# Approximate values from a learned model for materials that may not exist

| Crystal | Space group | Case | Method | Remark | Result |
|---|---|---|---|---|---|
| ZrRu2 on top of Ge(100) | - | - | ML-r2SCAN | - | specific interfacial energy 0.3 J m-2 |
| Sn(101)/monolayer Bi2Te3 contact | - | - | ML-r²SCAN+rVV10 | - | unrelaxed work of separation W_sep 0.4 J m-2 |
| BiAuS2 | Cmcm | - | ML-r2SCAN | without LO-TO splitting | highest-frequency Γ mode without LO–TO splitting 343 1/cm |
| TaTbO4 | C2/c | point defect W_Ta | ML-DD-RSH-CAM | further charges may be stable; 4f levels left out | ε(0/-) − E_v 5.1 eV |
| Ti5Ge3 on top of GaP(100) | - | - | ML-r2SCAN | - | specific interfacial energy 0.2 J m-2 |
| ZrRu2 on top of BeTe(110) | - | - | ML-r2SCAN | - | specific interfacial energy 0.5 J m-2 |
| Fr2HgSiS4 | Pmn21 | - | ML-r2SCAN | - | average lattice thermal conductivity κ_L at room temperature without isotope scattering (Boltzmann transport equation, r2SCAN) 0.4 W m-1 K-1 |
| Al2Zn2Se5 | Cmc21 | - | ML-r²SCAN+rVV10 | - | bulk modulus B_0 47 GPa |